# Output of a DFT surrogate for real and hypothetical materials

ML-r2SCAN+rVV10 gives Li2InGaTe4 [I-42m] (at 300 K) a κ_lat (grain size 100 nm) of 2.93 W m-1 K-1.